Calculated results with some random noise added

Calculations on nitrogen incorporated on the oxygen sublattice paired with nitrogen incorporated on the oxygen sublattice in θ-Al2O3 with approximate DFT-HSE06 yield an Eb for (N_{O}–N_{O})²⁺ formed from N_{O}¹⁺ + N_{O}¹⁺ (positive means attraction) of 2.52 eV.
Calculations on niobium incorporated on the zirconium sublattice paired with calcium incorporated on the zirconium sublattice in monoclinic ZrO2 in P21/c with approximate DFT-HSE06 yield an Eb for (Ca_{Zr}–Nb_{Zr})¹⁻ formed from Ca_{Zr}²⁻ + Nb_{Zr}¹⁺ (positive means attraction) of 0.44 eV.
Calculations on Zr on Hf's site next to interstitial O in monoclinic HfO2 in P21/c with approximate DFT-HSE06 yield an Eb for neutral defects (positive means attraction) of 0.05 eV.
With approximate DFT-HSE06, we obtain for B on Ge's site next to In on Ge's site in diamond-cubic Ge in Fd-3m an Eb for Fermi level at the valence band maximum (positive means attraction) of -0.31 eV.
With approximate DFT-HSE06, we obtain for yttrium incorporated on the hafnium sublattice paired with strontium incorporated on the hafnium sublattice in ZrHfO4 in Pc (ordered arrangement of the alloy atoms) (remark: the host may rearrange around Sr_Hf–Y_Hf(+2); the host may rearrange around Sr_Hf(+2); the host may rearrange around Y_Hf(+1)) an Eb for Fermi level at the host's own trapped hole's level (positive means attraction) of -0.33 eV.
With approximate DFT-HSE06, we obtain for an interstitial nitrogen atom paired with arsenic incorporated on the silicon sublattice in 4H-SiC (remark: N_i can rearrange into a lower defect) an Eb for (As_{Si}–N_{i})⁰ formed from As_{Si}¹⁺ + N_{i}¹⁻ (positive means attraction) of 0.35 eV.
With approximate DFT-HSE06, we obtain for Ge on Si's site next to N on Si's site in diamond cubic Si in Fd-3m an Eb for neutral defects (positive means attraction) of -0.29 eV.
With approximate DFT-HSE06, we obtain for indium incorporated on the tin sublattice paired with fluorine incorporated on the oxygen sublattice in cassiterite (SnO2) an Eb for Fermi level at the conduction band minimum (positive means attraction) of 0.8 eV.
With approximate DFT-HSE06, we obtain for aluminum incorporated on the boron sublattice paired with aluminum incorporated on the boron sublattice in h-BN in P63/mmc an Eb for (Al_{B}–Al_{B})¹⁺ formed from Al_{B}⁰ + Al_{B}⁰ + h⁺ (positive means attraction) of 0.58 eV.
With approximate DFT-HSE06, we obtain for La on Ca's site next to interstitial F in CaF2 in Fm-3m (remark: the host may rearrange around La_Ca–F_i(-2); the host may rearrange around La_Ca(-2); some electrons of La_Ca(-2) may be the host's own; a lower state of La_Ca(-2) may be missing) an Eb for Fermi level at the conduction band minimum (positive means attraction) of -0.14 eV.
Calculations on potassium incorporated on the tin sublattice paired with indium incorporated on the tin sublattice in α-SnO with approximate DFT-HSE06 yield an Eb for Fermi level at the conduction band minimum (positive means attraction) of -0.16 eV.
Calculations on an interstitial copper atom paired with gallium incorporated on the silicon sublattice in quartz (SiO2) in P3221 with approximate DFT-HSE06 yield an Eb for neutral defects (positive means attraction) of 6.85 eV.
Calculations on Te on As's site next to a vacancy of Ga in zinc-blende GaAs in F-43m with approximate DFT-HSE06 (remark: v_Ga can rearrange into a lower defect) yield an Eb for neutral defects (positive means attraction) of 1.78 eV.
With approximate DFT-HSE06, we obtain for N on O's site next to a vacancy of O in rhombohedral LaAlO3 in R-3c an Eb for neutral defects (positive means attraction) of 2.3 eV.
Calculations on fluorine incorporated on the nitrogen sublattice paired with cadmium incorporated on the gallium sublattice in hexagonal GaN with approximate DFT-HSE06 yield an Eb for neutral defects (positive means attraction) of 3.28 eV.
With approximate DFT-HSE06, we obtain for indium incorporated on the gallium sublattice paired with fluorine incorporated on the oxygen sublattice in monoclinic Ga2O3 an Eb for Fermi level at the host's own trapped hole's level (positive means attraction) of 0.14 eV.